Output of a DFT surrogate (not calculations).

Within ML-r2SCAN+rVV10 shifted to the HSE06 gap, C$_{21}$H$_{30}$ClF$_{6}$Sb (R3) is found to have an Abbe no. of 38.5.